Cs2TeCl6 (110) on a c-BN (110) substrate by ML-r²SCAN+rVV10 with HSE06 band edges → valence band offset of Cs2TeCl6 with respect to BN 0.26 eV
amorphous SiO2/HfO2 with a mixed-oxide dipole layer (50% Tm, 50% W) by ML-r2SCAN (remark: a learned potential made the glass; this method failed a lab check; the HfO2 is largely crystalline) → threshold voltage shift ΔV_th -0.120 V
I4/m Ba2CaWO6(101) on Pnma Sr2Sn(001), fit 2 by ML-r²SCAN+rVV10 (remark: this method failed a lab check) → work of separation (WoS) 1.24 J/m^2
a-SiTaScOxNy (Si:Ta:Sc = 91:5:4, O:N = 94:6) by an ML model of a learned potential → density (d) 2.56 g/cc
AgTaO3/SrSnO3 on Ba0.5Pb0.5TiO3(001) by an ML model of a dielectric-dependent hybrid + SOC (remark: this method failed a lab check) → valence band offset of AgTaO3 with respect to SrSnO3 1.20 eV
Cs3AsSe4 in Pnma by ML-r2SCAN → lattice contribution to the thermal conductivity at room temperature (directional average, single isotope per element, r2SCAN + BTE) 0.262 W/(m·K)
Hf5Ga3 on AlN(000-1) by ML-r2SCAN → interface energy per unit area 1.87 J/m^2
(103)-oriented Ga3IrSc3 surface in Pnma by ML-r2SCAN → WF 3.68 eV
a-Y0.59Zr0.41O1.705 by ML-r²SCAN+rVV10 (remark: a learned potential made the glass) → mass per unit volume 5.29 g/cc
β-(InxGa1−x)2O3 (x = 0.25)/β-Ga2O3 on β-Al0.5Ga1.5O3(001) by an ML model of a dielectric-dependent hybrid + SOC (remark: this method failed a lab check) → valence band offset of β-In0.5Ga1.5O3 with respect to β-Ga2O3 0.17 eV
KTaO3/NaSbO3 on NdScO3(001) by an ML model of a dielectric-dependent hybrid + SOC (remark: this method failed a lab check) → valence band offset of KTaO3 with respect to NaSbO3 0.37 eV
Nb4SiAs in F-43m by ML-r2SCAN → rigidity modulus 74 GPa